Estimated by a model fitted to DFT

surrogate r2SCAN+rVV10 gives P63/mmc Sr(0001) on P63/mmc Pt2Si3(0001) a work of separation of 2.24 J/m^2.
surrogate r2SCAN+rVV10 predicts that K(111) (Im-3m)/Bi2O2Se(101) (I4/mmm) (remark: this method failed a lab check: work of separation) has a work of separation of 0.84 J/m^2.
surrogate r2SCAN+rVV10 gives P-421c Pd4Se(110) on P-3m1 Ag2BaS2(0001) (remark: this method failed a lab check: work of separation) a work of separation of 1.79 J/m^2.
surrogate r2SCAN+rVV10 gives the Pt(001)/MoSi-ended A15-structured Mo3Si(001) interface (remark: this method has passed no lab check, and failed one on pairs that react) a work of separation of 4.91 J/m^2.
surrogate r2SCAN+rVV10 predicts that TiSi2(021) (Cmcm)/CaIn2P2(10-10) (P63/mmc) (remark: this method failed a lab check: work of separation) has a work of separation of 1.02 J/m^2.
surrogate r2SCAN+rVV10 gives P42/n Nb3Si(100) on R-3 Mo3Te4(10-11) a work of separation of 2.09 J/m^2.
surrogate r2SCAN+rVV10 gives Co2AlSi2(0001) (P-3m1)/CsCuO(010) (Cmcm) (remark: this method failed a lab check: work of separation) a work of separation of 0.61 J/m^2.
surrogate r2SCAN+rVV10 gives the Ni(001)/scheelite-structured CaWO4(001) interface (remark: this method failed a lab check: a work of adhesion's change between two substrates) a work of separation of 1.18 J/m^2.
surrogate r2SCAN+rVV10 gives Pnma YF3(010) on Fd-3m C(111) a work of separation of 0.27 J/m^2.
surrogate r2SCAN+rVV10 predicts that TbZn(110) (Pm-3m)/TiSe2(0001) (P-3m1) has a work of separation of 1.8 J/m^2.
surrogate r2SCAN+rVV10 gives the Cr(110)/MnP-structured IrSi(011) interface (remark: this method has passed no lab check, and failed one on pairs that react) a work of separation of 3.61 J/m^2.
surrogate r2SCAN+rVV10 gives Cu3NbS4(100) (P-43m)/CaTiO3(010) (Pnma) a work of separation of 1.01 J/m^2.